1. PdRhIrS4 (Imma): ML-r²SCAN mean sound velocity vm 2.07 km s⁻¹
2. AlFeHf4 (P4/mcc): ML-r²SCAN mean sound velocity vm 2.17 km s⁻¹